amorphous As–Te–Se (36 at.% As, 37 at.% Te and 27 at.% Se) | ML-HSE06 (remark: a learned potential made the glass) | predicted gap without tail states 1.60 eV
cobalt niobate in #60 | ML-r²SCAN+U, with HSE06's ε∞ | total (electronic + ionic) dielectric constant 23.3
ZnCdGe2P4 in #82 | ML-r²SCAN | G 46.1 GPa
Na2MnGeO7P in #11 | ML-r²SCAN+U | me* 1.75 m₀
Bi3SbO7 in #63 | ML-r²SCAN | me* 0.68 m₀
CuMg6W2 in P4/mmm | ML-r²SCAN | predicted band-gap energy 0.00 eV
Ta2AlC (0001)/potassium telluride (111) Schottky contact | ML-r²SCAN+rVV10 with HSE06 band edges (remark: this method failed a lab check) | φBn 0.13 eV
largely disordered Ta3Hf–a-Al2O3 interface | ML-r²SCAN (remark: a learned potential made the glass; this method failed a lab check) | eWF 3.75 eV